MoTe2 monolayer supported on Ag(111) / ML-r2SCAN+rVV10 with HSE06 band edges (remark: this method failed a lab check) / n-type SBH 0.42 eV
PtTe2 monolayer supported on Cr(100) / ML-r2SCAN+rVV10 with HSE06 band edges (remark: this method failed a lab check) / n-type SBH 1.18 eV
PbI2 monolayer supported on RuO2(110) / ML-r2SCAN+rVV10 with HSE06 band edges (remark: this method failed a lab check) / n-type SBH 1.17 eV
monolayer Sb2Te3 on Td-MoTe2 / ML-r2SCAN+rVV10 with HSE06 band edges (remark: this method failed a lab check) / n-type SBH 0.32 eV
monolayer MoTe2 on Bi(0001) / ML-r2SCAN+rVV10 with HSE06 band edges (remark: this method failed a lab check) / n-type SBH 0.30 eV
BiOI monolayer supported on PdBi2 / ML-r2SCAN+rVV10 with HSE06 band edges (remark: this method failed a lab check) / n-type SBH -0.48 eV
MoSi2N4 monolayer supported on TaC(100) / ML-r2SCAN+rVV10 with HSE06 band edges (remark: this method failed a lab check) / n-type SBH 0.01 eV
BiOBr monolayer supported on Sb(0001) / ML-r2SCAN+rVV10 with HSE06 band edges (remark: this method failed a lab check) / n-type SBH -0.19 eV
TiS3 monolayer supported on Zn(0001) / ML-r2SCAN+rVV10 with HSE06 band edges (remark: this method failed a lab check) / n-type SBH 0.22 eV
GaTe monolayer supported on PtTe2 / ML-r2SCAN+rVV10 with HSE06 band edges (remark: this method failed a lab check) / n-type SBH 0.79 eV
h-BN monolayer supported on Sc(0001) / ML-r2SCAN+rVV10 with HSE06 band edges (remark: this method failed a lab check) / n-type SBH 1.57 eV
GaSe monolayer supported on Pt3Sn(111) / ML-r2SCAN+rVV10 with HSE06 band edges (remark: this method failed a lab check) / n-type SBH 1.11 eV
GaTe monolayer supported on ZrTe2 / ML-r2SCAN+rVV10 with HSE06 band edges (remark: this method failed a lab check) / n-type SBH 1.38 eV
MoSSe monolayer (Se side down) supported on HfTe2 / ML-r2SCAN+rVV10 with HSE06 band edges (remark: this method failed a lab check) / n-type SBH 1.21 eV
monolayer SnSe2 on Ag(110) / ML-r2SCAN+rVV10 with HSE06 band edges (remark: this method failed a lab check) / n-type SBH 0.02 eV
MoSe2 monolayer supported on PdBi2 / ML-r2SCAN+rVV10 with HSE06 band edges (remark: this method failed a lab check) / n-type SBH 0.39 eV
WSSe monolayer (S side down) supported on HfSiS / ML-r2SCAN+rVV10 with HSE06 band edges (remark: this method failed a lab check) / n-type SBH 0.79 eV
SnS monolayer supported on Ta(110) / ML-r2SCAN+rVV10 with HSE06 band edges (remark: this method failed a lab check) / n-type SBH 1.01 eV
InSe monolayer supported on Cu(111) / ML-r2SCAN+rVV10 with HSE06 band edges (remark: this method failed a lab check) / n-type SBH 0.23 eV
SnO monolayer supported on Al(111) / ML-r2SCAN+rVV10 with HSE06 band edges (remark: this method failed a lab check) / n-type SBH 1.57 eV
MoSSe monolayer (S side down) supported on VS2 / ML-r2SCAN+rVV10 with HSE06 band edges (remark: this method failed a lab check) / n-type SBH 1.11 eV
SnSe2 monolayer supported on W(100) / ML-r2SCAN+rVV10 with HSE06 band edges (remark: this method failed a lab check) / n-type SBH 0.29 eV
WSi2N4 monolayer supported on ZrTe2 / ML-r2SCAN+rVV10 with HSE06 band edges (remark: this method failed a lab check) / n-type SBH 2.01 eV
monolayer Bi2Se3 on Os(10-10) / ML-r2SCAN+rVV10 with HSE06 band edges (remark: this method failed a lab check) / n-type SBH -0.41 eV